Predictions of a model fitted to DFT for materials that may not exist.

ML-r²SCAN+rVV10 predicts that amorphous Si87N13 (ρ = 2.588 g/cm³) (remark: a learned potential made the glass) has a formation energy per atom of 0.0 eV atom⁻¹. ML-r²SCAN+rVV10 predicts that amorphous (B2O3)0.385(SiO2)0.519(P2O5)0.096 (remark: a learned potential made the glass) has a formation energy per atom of -2.6 eV atom⁻¹. ML-r²SCAN+rVV10 predicts that amorphous (ZrO2)0.592(Y2O3)0.239(Al2O3)0.169 (remark: a learned potential made the glass) has a formation energy per atom of -3.7 eV atom⁻¹. ML-r2SCAN predicts that amorphous Ni52Nb34Mo14 (remark: a learned potential made the glass) has a formation energy per atom of 0.0 eV atom⁻¹. ML-r²SCAN+rVV10 predicts that amorphous (ZnO)0.49(MgO)0.21(SiO2)0.18(GeO2)0.12 (remark: a learned potential made the glass) has a formation energy per atom of -2.2 eV atom⁻¹. ML-r²SCAN+rVV10 gives amorphous (SiO2)0.851(B2O3)0.105(GeO2)0.044 (remark: a learned potential made the glass) a formation energy per atom of -2.9 eV atom⁻¹. ML-r²SCAN+rVV10 predicts that amorphous Si20Te7Se73 (at.%) (remark: a learned potential made the glass) has a formation energy per atom of -0.2 eV atom⁻¹. ML-r²SCAN+rVV10 gives amorphous (Ga2O3)0.299(PbO)0.364(ZnO)0.338 (remark: a learned potential made the glass) a formation energy per atom of -1.7 eV atom⁻¹.